A machine-learned model estimated all of the following values to approximate the stated functional; they are not calculations or measurements. Some random noise has been added.

Here the association energy (neutral defects, positive = bound) for interstitial cobalt paired with interstitial aluminum (Co_i–Al_i) in zinc blende Si0.5Ge0.5 (chemically ordered alloy) is given by ML-estimated HSE06 as about 1.1 eV.
For reference, the ML-estimated r2SCAN interfacial segregation energy for an extra palladium atom between lattice sites at the plane of contact between ruthenium and germanium(100) (remark: an idealized interface) is about -1.6 eV.
Density functional theory with ML-estimated r2SCAN puts the energy of segregation (dopant at the optimal interface site minus dopant in the semiconductor) for an interface between cobalt monosilicide and germanium(111) containing the manganese interstitial (remark: an idealized interface) at -3.1 eV.
For the pair binding energy (neutral defects, > 0 is attractive) for Na<sub>Ge</sub>–S<sub>i</sub> in zinc-blende GeSi (F-43m, #216, long-range-ordered alloy), the ML-estimated HSE06 value is about 3.3 eV.
For BaO-terminated barium zirconate (001) (cubic perovskite type) covered first with silicon at an areal density of 7.4 nm^-2 and then with titanium(0001) (remark: this method failed a lab check: a work of adhesion's change between two substrates), the ML-estimated r2SCAN+rVV10 relaxed separation work (lower of the values for leaving the impurity on the film or on the substrate) is 1.27 J m-2.
Based on ML-estimated r2SCAN, the separation energy per unit area (after relaxation, impurity kept on the side that minimizes the energy) for the yttrium(0001)/zirconia(001) (tetragonal zirconia structure) boundary decorated with titanium at 7.7 atoms per nm² (remark: not checked against measurements) is estimated at 2.0 J m-2.
We report the ML-estimated HSE06 pairing energy (neutral pair from neutral constituents, positive means attraction) for the C_{i}-Bi_{O} associate in rutile (TiO2) as about -0.5 eV.
Using ML-estimated HSE06, we find that the total binding energy (fully separated minus clustered, neutral charge states throughout) for a vacant site bordered by one N and three Zn in substitutional positions in germanium (Ge) is about 4.1 eV.
This section concerns substitutional B on the Cu site complexed with a vacancy on the Cu sublattice in Cu2O (Pn-3m, #224), whose binding energy for neutral pair from neutral constituents (energy cost of separating the pair) in ML-estimated HSE06 is about 1.8 eV.
For the Pt–Ru complex (Ptᵢ–Ru_Si) in silicon, the ML-estimated HSE06 binding energy (positive if they attract) (between neutral defects) is 1.38 eV.
Going by ML-estimated r2SCAN, the relaxed separation work for the nickel(111)/magnesium gallate (001) (spinel type) stack with 1.0e15 atoms/cm² of boron between the layers (remark: not checked against measurements) should be 1.8 J m-2.
Evaluating the pairing energy for neutral pair from neutral constituents (energy released on pairing) for Ga on Sn's site next to interstitial Fe in alpha-SnO (P4/nmm) with ML-estimated HSE06 gives 1.73 eV.
Q: What is the ML-estimated HSE06 association energy (positive = bound) for neutral defects for arsenic replacing oxygen complexed with ruthenium replacing indium in bixbyite indium oxide (Ia3̄, no. 206)? A: about 0.5 eV.
For the trap binding energy (last interstitial only, all species neutral, positive if trapped) for an extra tungsten atom between lattice sites held at a vacancy whose nearest neighbours include one In in diamond-cubic Ge (Fd-3m), the ML-estimated HSE06 value is 2.02 eV.
